Estimates, from a fitted model

compound | ML-estimated band gap [eV]
Ba0.92Sr0.08Ag8S5 is 1.0
Lu(GaS2)3 is 2.9
P$_{0.25}$As$_{0.75}$ is 0.26
AgPS2 is 2.5
SrCu$_2$SnSe$_4$ is 1.6
TlAg0.28Li0.72Se2 is 1.1
Ce$_{0.1}$Tb$_{0.9}$H$_3$ is 2.2
Sn0.1Pb0.9Se0.9S0.1 is 0.16
Ce$_{0.2}$Nd$_{0.8}$O$_{1.875}$ is 3.0
Al1.1Ga0.9HgSe4 is 2.3
Rb$_4$BaSi$_3$S$_9$ is 3.7
CaFeO7SnY2 is 2.3
Zn$_3$SiMoSO$_{10}$ is 3.9
ScRuCl is 0.9
Ta$_2$Tl$_3$LiSe$_{12}$ is 1.2
CsGeI2.95Cl0.05 is 1.6
Rb$_2$ZnTe$_2$ is 3.1
Ba2YTaS6 is 1.7
Li$_2$Sr$_{0.95}$Ba$_{0.05}$SnS$_4$ is 3.1
KEuSiSe$_4$ is 1.4
RbAlHgSe$_3$ (#63) is 2.3
ScAgS$_2$ is 2.1
Li$_2$TlB$_3$H$_9$F$_5$ is 5.8
Ce2TiCoO6 is 1.2